Machine-learning estimates (not calculations)

ML-r²SCAN run on SrAlAg3Ge4Au3 (space group No. 189), Ag_Au–Au_Ag double antisite, charge: 0 finished: site-exchange energy for two neighboring atoms = -0.04 eV
ML-HSE06 run on Mg2AuGaS4 (magnesium gold gallium sulfide) (space group No. 121), (1 1 0) facet, from the bulk band edges finished: ionization potential (IP) = 6.53 eV
ML-r²SCAN run on Zn3InGaN4 (space group P63mc), (20-23) surface finished: H adsorption energy (r2SCAN) = -1.13 eV
ML-r²SCAN and r²SCAN+rVV10 run on KNaZrSeS3 (space group No. 14) finished: static dielectric constant κ = 10.7
ML-r²SCAN+rVV10 with HSE06 band edges run on R3m BaTiO3(11-20) on Pmmn CrTeBr(001) finished: VBM of BaTiO3 relative to CrTeBr = -1.09 eV
ML-r²SCAN+rVV10 run on glassy K2O-B2O3 (31 mol% B2O3, balance K2O) (remark: a learned potential made the glass) finished: energy of formation = -2.23 eV/atom
ML-r²SCAN+rVV10 run on glassy Al0.53Zr0.24Si0.23OxNy (N/(N+O) = 0.19) (remark: a learned potential made the glass) finished: energy of formation = -2.85 eV/atom
ML-r²SCAN+rVV10 run on Co(0001)/1L-phosphorene junction finished: unrelaxed work of separation W_sep = 3.27 J/m²
ML-r²SCAN+D3 run on glassy As76S10Sb14 (remark: a learned potential made the glass) finished: estimated Eg (without band tails) = 1.22 eV
ML-HSE06 with spin-orbit coupling run on Cs6AlSb3 (cesium aluminum antimonide) (space group No. 11) finished: estimated energy band gap = 1.05 eV
ML-RPBE run on CaLa5In6 intermetallic (space group No. 65), (1 5 0) facet finished: adsorption energy of atomic hydrogen at the GGA-RPBE level = -0.51 eV
ML-r²SCANh run on CaGa2As2O (space group No. 186) finished: formation energy = -1.31 eV/atom
ML-HSE06 run on Ra2ThPtO6 (radium thorium platinum oxide) (space group No. 225) finished: estimated energy band gap = 3.99 eV
ML-r²SCAN run on amorphous SiO2/HfO2 with an oxide layer of 50% P and 50% U (remark: a learned potential made the glass; this method failed a lab check; the HfO2 is largely crystalline) finished: ΔVth = -0.452 V
ML-r²SCAN run on Ba2TiSiP4 (space group No. 115) finished: modulus of rigidity = 30.6 GPa
ML-r²SCAN run on Fe3Cu/a-HfSiO4 stack (remark: a learned potential made the glass) finished: unrelaxed work of separation = 1.04 J/m²
ML-r²SCAN+rVV10 run on Fm-3m Au(111) on Pm-3n V3Ge(111) (remark: this method failed a lab check) finished: work of separation = 3.58 J/m²
ML-r²SCAN run on Sn (space group No. 227), dilute-limit Ga incorporation finished: impurity solution energy relative to its pure element = 0.20 eV
ML-r²SCAN+rVV10 run on Ga2O3(01−12) (corundum type) with a Tl(0001) overlayer (remark: this method failed a lab check) finished: work of separation = 0.76 J/m²
ML-r²SCAN+rVV10 run on Y3MgSn2 (space group Pmmn), (100) surface finished: work function = 3.65 eV
ML-r²SCAN run on MgNb3O6 (magnesium niobium oxide) (space group No. 182) finished: formation energy = -2.72 eV/atom
ML-r²SCAN+rVV10 run on AgTaO(SO3)2 (space group No. 63) (remark: without LO-TO splitting) finished: highest-frequency Γ mode without LO–TO splitting = 1168 cm⁻¹
ML-r²SCAN, quasi-harmonic to first order run on ThSnGe (thorium tin germanide) (space group No. 63) finished: mean linear thermal expansion coefficient at 300 K from r2SCAN = 11.5 10⁻⁶/K
ML-r²SCAN run on amorphous Hf93Zr7 oxynitride with 33% N (remark: a learned potential made the glass) finished: ε(0) = 23.8